Machine-learning estimates, not calculations

litharge-type SnO, nearest-neighbour pair of the Fe_i defect and the F_O substitutional defect by ML-HSE06 => complex binding energy, F_O(+1) + Fe_i(0) → F_O–Fe_i(+1) 0.12 eV
wurtzite GaN, nearest-neighbor pair of an yttrium atom occupying a gallium site and substitutional tin on the gallium sublattice by ML-predicted HSE06 => binding energy with pair and constituents neutral -0.03 eV
C (Fd-3m), P on C's site next to Zn on C's site by surrogate HSE06 => equilibrium binding energy at the conduction band's bottom 1.09 eV
alpha-quartz GeO2 (P3121), nearest-neighbour pair of the Ca_Ge substitutional defect and substitutional N on the O site by surrogate HSE06 => fixed-charge binding energy for Ca_Ge(-2) + N_O(-1) → Ca_Ge–N_O(-3) -1.84 eV
4H-SiC, nearest-neighbour pair of C occupying one Si site and the Cr interstitial by ML-predicted HSE06 => binding energy (positive if they attract) (C_Si(0) + Cr_i(+2) → C_Si–Cr_i(+2)) 1.63 eV
monoclinic ZrO2 (P21/c), interstitial Na atom with the N interstitial as its nearest neighbour by estimated HSE06 => fixed-charge binding energy (q = -1) 0.79 eV
bulk hexagonal BN, I_N-Mn_i complex by ML-HSE06 => binding energy with the Fermi level at the valence band's top -2.52 eV
β-Ga2O3, substitutional O on the Ga sublattice paired with a Re atom occupying a Ga site by ML-predicted HSE06 => binding energy (positive if they attract) (Fermi level at the host's own trapped hole's level) -2.53 eV
monoclinic HfO2, complex of fluorine substituting for oxygen and manganese substituting for hafnium by ML-predicted HSE06 => fixed-charge binding energy (q = -1) 0.9 eV
germanium, nearest-neighbour configuration of a vacancy on the Ge sublattice and one Bi atom in place of a host Ge atom by ML-estimated HSE06 => fixed-charge binding energy for Bi_Ge(+1) + v_Ge(-4) → Bi_Ge–v_Ge(-3) 1.75 eV
silicon, one Mn atom in an interstitial position paired with the Se_Si substitutional defect at nearest-neighbour distance by estimated HSE06 => binding energy (positive if they attract) (Se_Si(0) + Mn_i(0) → Se_Si–Mn_i(0)) 1.05 eV
zinc-blende InP, B_In-Ca_In pair by ML-estimated HSE06 => binding energy (positive if they attract) (B_In(0) + Ca_In(-1) → B_In–Ca_In(-1)) 0.18 eV